compound	symmetry	case	theory	κ$_{ph}$ with boundary scattering for 100 nm grains [W/(m·K)]
cubic Cu3 Ga4 O12 Y1	Im$\bar{3}$, no. 204	at 300 K	ML-r²SCAN+U	5
Tb7YSe4O8	I4/mcm	at 300 K	ML-r²SCAN	3.2
BaO	P63/mmc	at 300 K	ML-r²SCAN+rVV10	3.3
triclinic Cu1 F12 Tl2	P$\bar{1}$, no. 2	at 300 K	ML-r²SCAN+rVV10	1.2
rhombohedral Co1 Fe3 O6	R3, no. 146	at 300 K	ML-r²SCAN+U	9
rhombohedral Co1 Fe4 O8 Zn1	R3m, no. 160	at 300 K	ML-r²SCAN+U	7
rhombohedral Ge3 Ho2 Te6	R3m, no. 160	at 300 K	ML-r²SCAN+rVV10	1.2
SrCaIn4S8	R3m	at 300 K	ML-r²SCAN	1.1
tetragonal ordered Mg$_{0.25}$Zn$_{0.25}$Cd$_{0.5}$S	I$\bar{4}$2m, no. 121	at 300 K	ML-r²SCAN+rVV10	3.9
triclinic In2 Se4 Sn1	P$\bar{1}$, no. 2	at 300 K	ML-r²SCAN	0.6
triclinic Mn1 Na1 O8 W2	P$\bar{1}$, no. 2	at 300 K	ML-r²SCAN	2.3
tetragonal As5 B4 Ga1	I$\bar{4}$, no. 82	at 300 K	ML-r²SCAN	22
Ba2ZnSe3	Cc	at 300 K	ML-r²SCAN+rVV10	0.8
rhombohedral Ge3 La2 Te6	R3m, no. 160	at 300 K	ML-r²SCAN+rVV10	0.8
SrZn2BeO4	I-42m	at 300 K	ML-r²SCAN	5
orthorhombic As1 O3 Y1	Ccc2, no. 37	at 300 K	ML-r²SCAN	3.6
CsZn4(ScO3)3	P2/c	at 300 K	ML-r²SCAN	3.3
orthorhombic Ca1 O7 Ra1 V2	Pnma, no. 62	at 300 K	ML-r²SCAN	0.9
tetragonal P2 Sr4 Te1	I$\bar{4}$2d, no. 122	at 300 K	ML-r²SCAN+rVV10	1.1
NaLiSi2Se5	P21	at 300 K	ML-r²SCAN	0.5
tetragonal ordered AlSb$_{0.5}$P$_{0.5}$	I$\bar{4}$2d, no. 122	at 300 K	ML-r²SCAN	9
SrAu2F8	I422	at 300 K	ML-r²SCAN	1.2
rhombohedral O8 S2 Sb1 V1	R$\bar{3}$, no. 148	at 300 K	ML-r²SCAN+U	1.6
tetragonal As4 Be1 Ge2 Hg1	I$\bar{4}$, no. 82	at 300 K	ML-r²SCAN+rVV10	3.1
NiRb(PO4)2	P21/m	at 300 K	ML-r²SCAN+U	1.6
ScSSe3	R-3	at 300 K	ML-r²SCAN+rVV10	2.2
Y2Mn2O5	Pnma	at 300 K	ML-r²SCAN	2.8
triclinic Ba1 F7 Sb1	P$\bar{1}$, no. 2	at 300 K	ML-r²SCAN	0.7
triclinic O7 Rb2 Te3	P$\bar{1}$, no. 2	at 300 K	ML-r²SCAN	0.7
Sr2Ga2Se2S3	P-3m1	at 300 K	ML-r²SCAN+rVV10	3.9
triclinic ordered Sc$_{3}$Al$_{0.5}$In$_{0.5}$O$_{6}$	P$\bar{1}$, no. 2	at 300 K	ML-r²SCAN	5
rhombohedral Al2 Ir1 O11 Si4	R$\bar{3}$, no. 148	at 300 K	ML-r²SCAN	8